Surrogate-model predictions

Hf(10-11) [P6_3/mmc] on top of TlBiS2(10-14) [R-3m] by ML-r2SCAN+rVV10 (remark: this method failed a lab check: work of separation) -> interface separation energy 3.23 J/m²
V(110)/rutile-structured TiO2(101) by ML-r2SCAN+rVV10 (remark: this method failed a lab check: a work of adhesion's change between two substrates) -> work of interfacial separation per unit area 3.19 J/m²
F-43m GaSb(110) on I-42d CdSnAs2(101) by ML-r2SCAN+rVV10 -> interface separation energy 0.71 J/m²
Nb3B2(100) [P4/mbm] on top of RuAl(110) [Pm-3m] by ML-r2SCAN+rVV10 -> interface separation energy 4.78 J/m²